At the ML-r2SCAN level, KLuS2 (#166) shows a bulk modulus of 49.2 GPa.
According to ML-r2SCAN, LiCl (#225) has a static dielectric constant of 12.7.
According to ML-r2SCAN+D4, ordered V2Te0.5S0.5 (#99) has a bulk modulus of 61 GPa.
According to ML-r2SCAN, the Ta3SiN2(10-11) surface (#194) has a surface energy of 1.44 J/m2.
At the ML-r2SCAN+D3 level, amorphous Si11Ge21Te68 (remark: a learned potential made the glass) shows a predicted gap without tail states of 1.01 eV.
According to ML-r2SCAN, the TiTa3N6(11-22) surface (#193) has a work function of 4.77 eV.
At the ML-r2SCAN level, the (112) surface of Ba3Ag4Al4 (Cmcm) shows a surface energy of 0.70 J/m2.
At the ML-r2SCAN level, the (131) surface of Nb2HC (Cmcm) shows an adsorption energy of OH by r2SCAN of -1.89 eV.
At the ML-HSE06 level, amorphous Si14Ga12Se51Te23 (remark: a learned potential made the glass) shows a predicted gap without tail states of 1.86 eV.
According to ML-r2SCAN+rVV10 with HSE06 band edges, Ru on the As site (Ru_As) in V2FeRuAs2 (#6) (remark: further charges may be stable) has a transition level above valence band (+1/0) of 0.57 eV.
According to ML-r2SCAN+rVV10, La2Te4SeS4 (#2) has a mean electron effective mass of 0.35 m_e.
According to ML-r2SCAN, the (100) surface of Zr6RhBi (Pm-3) has a work function of 3.45 eV.